1. NdSc<sub>5</sub>Pt [Cmcm, orthorhombic]: ML-DFT (r2SCAN) optical dielectric constant (real part, 633 nm) -2
2. Y5AgIr4 [P4/mmm]: ML-DFT (r2SCAN) C33 157 GPa
3. Ca3Ti2Fe4Pt2Au4 [P-4m2]: ML-DFT (r2SCAN) lowest-energy plasmon 12 eV
4. AcInO<sub>3</sub> [P3m1, trigonal]: ML-r²SCAN+U vibrational free energy at 200 K 35 meV atom⁻¹